Estimates for ideal, clean interfaces

Formula & Functional & Remark & Result \\
\hline
P21212 Pd7Se4(110) on P63/mmc WB2(0001) & ML-r2SCAN+rVV10 & - & work of separation per unit area 4.04 J/m^2 \\
Ni$_{2}$Ge(001) (Pnma)/V$_{2}$GaC(0001) (P6$_{3}$/mmc) & ML-r2SCAN+rVV10 & - & work of separation per unit area 4.94 J/m^2 \\
NbN(100) (Fm-3m)/Al(100) (Fm-3m) & ML-r2SCAN+rVV10 & - & work of separation per unit area 1.64 J/m^2 \\
MgSiAs$_{2}$(110) (I-42d)/PaOBr$_{3}$(10-1) (C2/m) & ML-r2SCAN+rVV10 & - & work of separation per unit area 0.4 J/m^2 \\
Ru$_{5}$Si$_{3}$(010) (Pbam)/SrWO$_{4}$(001) (I4$_{1}$/a) & ML-r2SCAN+rVV10 & this method failed a lab check: work of separation & work of separation per unit area 0.92 J/m^2 \\
I4/mcm CuAl2(101) on R-3m Sr2NBr(10-11) & ML-r2SCAN+rVV10 & this method failed a lab check: work of separation & work of separation per unit area 0.56 J/m^2 \\
Hf$_{2}$Ge(101) (I4/mcm)/InVO$_{4}$(010) (Cmcm) & ML-r2SCAN+rVV10 & this method failed a lab check: work of separation & work of separation per unit area 2.23 J/m^2 \\
Ti$_{5}$Al$_{2}$C$_{3}$(0001) (R-3m)/Zr$_{5}$Si$_{3}$(10-10) (P6$_{3}$/mcm) & ML-r2SCAN+rVV10 & - & work of separation per unit area 4.05 J/m^2 \\
YSi$_{2}$(10-11) (P6/mmm)/PtSi(101) (Pnma) & ML-r2SCAN+rVV10 & - & work of separation per unit area 2.2 J/m^2 \\
Ag(111)/WO$_{3}$(001) interface & ML-r2SCAN+rVV10 & this method failed a lab check: a work of adhesion's change between two substrates & interface separation energy 0.66 J/m^2 \\
Te(10-10) (P3$_{1}$21)/ZrSiO$_{4}$(110) (I4$_{1}$/amd) & ML-r2SCAN+rVV10 & - & work of separation per unit area 0.29 J/m^2 \\
Hf(0001)/N-terminated Ti$_{3}$AlN(001) interface & ML-r2SCAN+rVV10 & this method has passed no lab check, and failed one on pairs that react & interface separation energy 3.71 J/m^2 \\
Pt$_{3}$Ge(211) (I4/mcm)/La$_{2}$BiO$_{2}$(103) (I4/mmm) & ML-r2SCAN+rVV10 & - & work of separation per unit area 1.82 J/m^2 \\
Fe(100) (Im-3m)/LaNi$_{2}$(110) (Fd-3m) & ML-r2SCAN+rVV10 & - & work of separation per unit area 3.22 J/m^2 \\
GeO$_{2}$(10-11) (P3$_{1}$21)/AlF$_{3}$(10-14) (R-3c) & ML-r2SCAN+rVV10 & - & work of separation per unit area 1.12 J/m^2 \\
Cu(110) (Fm-3m)/Hf$_{5}$Te$_{4}$(100) (I4/m) & ML-r2SCAN+rVV10 & - & work of separation per unit area 1.32 J/m^2 \\